# A fitted model's guesses for materials that may not exist (not first-principles results)

Within ML-r²SCAN, the (110) surface of BeCuS2 (space group Pmc21) is found to have a surface energy of 0.48 J/m2.
Ca2GeCO6 (space group P1) was studied in ML-r²SCAN, where its mean lattice thermal conductivity with one isotope of each element at 300 K by the Boltzmann equation in r2SCAN equals 3.14 W/(m K).
Within ML-r²SCAN, the Mg–a-Al2O3 interface (remark: a learned potential made the glass; this method failed a lab check) is found to have an effective work function of 3.38 eV.
Bi2OS2(001) contacted by YAg(100) was studied in ML-r²SCAN+rVV10 with HSE06 band edges (remark: this method failed a lab check), where its electron barrier equals -0.42 eV.
Within ML-r²SCAN+rVV10 with HSE06 band edges, YCuO2(11-20) deposited on MoO3(100), lattice match 2 is found to have a valence offset (film less substrate) of 2.27 eV.
Within ML-r²SCAN, Ca4La3Al8Ga12Fe2 (space group I-4m2) is found to have a bulk modulus of 69 GPa.
an YGe/AlN(0001) Schottky junction was studied in ML-r²SCAN with HSE06 band edges (remark: this method failed a lab check), where its electron barrier equals 2.10 eV.
Within ML-r²SCAN, a dilute Sr solute in Ni (space group Fm-3m) is found to have a heat of solution from its element of 3.68 eV.
Within ML-r²SCAN+rVV10 with HSE06 band edges, Sr3Ti2O7(001) deposited on Rb2Se(111) is found to have a valence offset (film less substrate) of -0.53 eV.
The (10-11) face of PrZn2H2 (space group P-3m1) was studied in ML-r²SCAN, where its work function equals 3.55 eV.
Within ML-r²SCAN+rVV10, the (010) face of zinc selenate (ZnSeO4) (space group P2/c) is found to have an ionization energy of 8.16 eV.
Within ML-r²SCAN+rVV10 with HSE06 band edges, Fm-3m Ir(100) on R-3m Ca2AsI(10-14) (remark: this method failed a lab check) is found to have an electron barrier of 0.76 eV.